Crystal, Space group, Theory, Static εr
CaCd2B2Sb6Te9, C2221, ML-r2SCANh, 29.3